Estimates, from a fitted model

# ML-estimated θ_D [kelvins]; ML-estimated melting temperature [K]; ML-estimated volume per atom [Å³]; ML-estimated Young's modulus [GPa]
HoGeIr (P-62m) | 294 2122 18.34 180
orthorhombic Fe(BiS₂)₂ (Pnma, No. 62) | 212 1082 23.0 51
tetragonal Sr₂CuTe₀.₃Mo₀.₇O₆ (I4/m, No. 87) | 391 1743 12.44 140
CCd3N | 235 935 16.15 80
Ba2YIrS6 | 259 1694 23.8 76
Gd₇Co₂ | 170 1081 27.3 52
LuIn₂Pd₅ | 251 1585 16.92 140
V₃HoSi₇ | 618 1841 14.34 270